Machine-learning estimates, not calculations

When Re_i [0] in SiC (3C) is calculated with estimated r2SCAN, the kinetic barrier to long-range diffusion is 1.97 eV.
We ran ML-HSE06 hybrid DFT on a defect pair of a N-for-O substitution and vanadium in an interstitial position in baddeleyite-type HfO₂ and found that its binding energy Eb ((N_O-vanadiumᵢ)⁷⁺ formed from N_O⁴⁺ + vanadiumᵢ³⁺, positive = bound) is -1.98 eV.